1. Bi₂Ba₂O₅ in C2/m, Ba-on-Bi antisite, in the growth environment that most promotes this defect: ML-r²SCAN with HSE06 band edges (remark: further charges may be stable) ΔHf (EF = E_VBM + Eg/2) 1.07 eV
2. Ca4GaSb in Pnma, Eu on Ca's site, in the growth that favours it most: ML-r²SCAN+rVV10 with HSE06 band edges (remark: further charges may be stable) ΔHf (EF = E_VBM + Eg/2) 0.11 eV
3. BaSi₇As₁₀ in P1, K dopant on a Ba site, in the growth environment that most promotes this defect: ML-r²SCAN with HSE06 band edges (remark: further charges may be stable) ΔHf (EF = E_VBM + Eg/2) 0.32 eV
4. LaOF in R-3m, In on La's site, in the growth that favours it most: ML-r²SCAN with HSE06 band edges (remark: further charges may be stable) ΔHf (EF = E_VBM + Eg/2) 1.06 eV
5. CdHf2O5 in C2/m, Al on Hf's site, in the growth that favours it most: ML-r²SCAN with HSE06 band edges (remark: further charges may be stable) ΔHf (EF = E_VBM + Eg/2) 0.75 eV
6. Sn₂ZrO₆ in P4₂/mnm, Zr vacancy, in the growth environment that most promotes this defect: ML-r²SCAN with HSE06 band edges (remark: further charges may be stable) ΔHf (EF = E_VBM + Eg/2) 7.31 eV
7. ordered GaSb₀.₂₅As₀.₇₅ in P4̄3m, O dopant on an As site, in the growth environment that most promotes this defect: ML-r²SCAN+rVV10 with HSE06 band edges (remark: further charges may be stable) ΔHf (EF = E_VBM + Eg/2) 2.35 eV
8. Zn2Si2SbP3 in C2, interstitial Au: an ML model of the study of a defect (r²SCAN+rVV10, against HSE06's band edges) (remark: further charges may be stable) defect formation energy for a midgap Fermi level, minimized over the allowed atomic chemical potentials 2.07 eV
9. WNaSbO₆ in Imma, Sb-on-W antisite, in the growth environment that most promotes this defect: ML-r²SCAN with HSE06 band edges (remark: further charges may be stable) ΔHf (EF = E_VBM + Eg/2) 0.58 eV
10. Ag₄Rb₂S₃ in P2/m, S vacancy, in the growth environment that most promotes this defect: ML-r²SCAN+rVV10 with HSE06 band edges (remark: further charges may be stable) ΔHf (EF = E_VBM + Eg/2) 1.41 eV
11. BeO in P6₃mc, H interstitial: an ML model of the study of a defect (r²SCAN, against HSE06's band edges) (remark: further charges may be stable) defect formation energy for a midgap Fermi level, minimized over the allowed atomic chemical potentials 3.81 eV
12. La₁₀Se₁₉ in P4₂/n, N dopant on a Se site, in the growth environment that most promotes this defect: ML-r²SCAN+rVV10 with HSE06 band edges (remark: further charges may be stable) ΔHf (EF = E_VBM + Eg/2) 2.99 eV
13. RaLi₂Se₂ in I4/mmm, Se vacancy, in the growth environment that most promotes this defect: ML-r²SCAN+rVV10 with HSE06 band edges (remark: further charges may be stable) ΔHf (EF = E_VBM + Eg/2) -0.23 eV
14. Cu6TiSi2S9 in Cm, interstitial H: an ML model of the study of a defect (r²SCAN+rVV10, against HSE06's band edges) (remark: further charges may be stable) defect formation energy for a midgap Fermi level, minimized over the allowed atomic chemical potentials 1.70 eV
15. Mo₃GeO₈ in C222, O self-interstitial, in the growth environment that most promotes this defect: ML-r²SCAN with HSE06 band edges (remark: further charges may be stable) ΔHf (EF = E_VBM + Eg/2) 2.74 eV
16. TmAgSe2 in P212121, Bi on Se's site, in the growth that favours it most: ML-r²SCAN with HSE06 band edges (remark: further charges may be stable) ΔHf (EF = E_VBM + Eg/2) 2.26 eV
17. InYSe₃ in Pccm, Pm dopant on an Y site: an ML model of the study of a defect (r²SCAN+rVV10, against HSE06's band edges, with one trapped carrier's self-interaction removed) (remark: further charges may be stable) defect formation energy for a midgap Fermi level, minimized over the allowed atomic chemical potentials 0.10 eV
18. ordered GeSe₀.₅S₀.₅ in P2₁/m, H interstitial, in the growth environment that most promotes this defect: ML-r²SCAN+rVV10 with HSE06 band edges (remark: further charges may be stable) ΔHf (EF = E_VBM + Eg/2) 1.58 eV
19. CdBeSi₂As₄ in I4̄, In dopant on a Cd site: an ML model of the study of a defect (r²SCAN, against HSE06's band edges) (remark: further charges may be stable) defect formation energy for a midgap Fermi level, minimized over the allowed atomic chemical potentials 0.30 eV
20. ZnCdSi₂As₄ in I4̄, Al dopant on a Si site: an ML model of the study of a defect (r²SCAN, against HSE06's band edges) (remark: further charges may be stable) defect formation energy for a midgap Fermi level, minimized over the allowed atomic chemical potentials -0.12 eV
21. HgZn3Se4 in P-43m, Se on Hg's site, in the growth that favours it most: ML-r²SCAN with HSE06 band edges (remark: further charges may be stable) ΔHf (EF = E_VBM + Eg/2) 1.57 eV
22. PtP₂ in Pa3̄, S dopant on a P site, in the growth environment that most promotes this defect: ML-r²SCAN with HSE06 band edges (remark: further charges may be stable) ΔHf (EF = E_VBM + Eg/2) 0.53 eV
23. Mg₂NBr in R3̄m, Se dopant on a Br site: an ML model of the study of a defect (r²SCAN+rVV10, against HSE06's band edges, with one trapped carrier's self-interaction removed) (remark: further charges may be stable) defect formation energy for a midgap Fermi level, minimized over the allowed atomic chemical potentials 0.56 eV
24. Cu3VTe4 in P-43m, Sb on Te's site, in the growth that favours it most: ML-r²SCAN+rVV10 with HSE06 band edges (remark: further charges may be stable) ΔHf (EF = E_VBM + Eg/2) 0.81 eV
25. MgTeO₄ in Cmcm, O vacancy, in the growth environment that most promotes this defect: ML-r²SCAN with HSE06 band edges (remark: further charges may be stable) ΔHf (EF = E_VBM + Eg/2) 1.13 eV
26. SrGaAlS4 in P4/nbm, P on S's site, in the growth that favours it most: ML-r²SCAN with HSE06 band edges (remark: further charges may be stable) ΔHf (EF = E_VBM + Eg/2) 1.67 eV
27. InSc₇Ca₃S₁₅ in Pc, H interstitial, in the growth environment that most promotes this defect: ML-r²SCAN+rVV10 with HSE06 band edges (remark: further charges may be stable) ΔHf (EF = E_VBM + Eg/2) 0.99 eV
28. TaAlSr₄O₈ in P2₁/c, Ta-on-Al antisite, in the growth environment that most promotes this defect: ML-r²SCAN with HSE06 band edges (remark: further charges may be stable) ΔHf (EF = E_VBM + Eg/2) -1.54 eV
29. CsBeNbSe4 in R3, B on Be's site: an ML model of the study of a defect (r²SCAN+rVV10, against HSE06's band edges) (remark: further charges may be stable) defect formation energy for a midgap Fermi level, minimized over the allowed atomic chemical potentials 0.75 eV
30. InNaO2 in P21/m, interstitial In, in the growth that favours it most: ML-r²SCAN+rVV10 with HSE06 band edges (remark: further charges may be stable) ΔHf (EF = E_VBM + Eg/2) 2.23 eV
31. BeZn₃Te₄ in P4̄3m, Li dopant on a Zn site, in the growth environment that most promotes this defect: ML-r²SCAN+rVV10 with HSE06 band edges (remark: further charges may be stable) ΔHf (EF = E_VBM + Eg/2) -0.42 eV
32. KGdF4 in Pnma, F vacancy: an ML model of the study of a defect (r²SCAN, against HSE06's band edges) (remark: further charges may be stable) defect formation energy for a midgap Fermi level, minimized over the allowed atomic chemical potentials -1.72 eV